According to ML-r²SCAN with HSE06 band edges, La on Sr's site in Ba5SrO6 (C2/m) (remark: further charges may be stable) has a (0/1+) CTL above the VBM of 3.46 eV.
At the ML-r²SCAN with HSE06 band edges level, F_O in triclinic Al4Si13O32 (P1, #1) (remark: further charges may be stable) shows a (0/1+) CTL above the VBM of 4.74 eV.
At the ML-r²SCAN with HSE06 band edges level, Li_Mg in trigonal Ta2Mg4O9 (P-3c1, #165) (remark: further charges may be stable) shows a (0/1+) CTL above the VBM of 0.59 eV.
At the ML-r²SCAN+rVV10 with HSE06 band edges level, interstitial Ag in Ag3VS4 (P-43m) (remark: further charges may be stable) shows a (0/1+) CTL above the VBM of 1.00 eV.
At the ML-r²SCAN with HSE06 band edges level, Y_Zn in tetragonal zinc silicate (I-42d, #122) (remark: further charges may be stable) shows a (0/1+) CTL above the VBM of 4.70 eV.
At the ML-r²SCAN with HSE06 band edges level, Ni_Nb in rhombohedral NbTa3Li4O12 (R3, #146) (remark: further charges may be stable) shows a (0/1+) CTL above the VBM of 1.34 eV.
At the ML-r²SCAN with HSE06 band edges level, Al_i in monoclinic SnAl2O5 (P21/c, #14) (remark: further charges may be stable) shows a (0/1+) CTL above the VBM of 4.46 eV.
At the ML-r²SCAN with HSE06 band edges level, C_Si in monoclinic Zn2Si2AsP3 (C2, #5) (remark: further charges may be stable) shows a (0/1+) CTL above the VBM of 0.01 eV.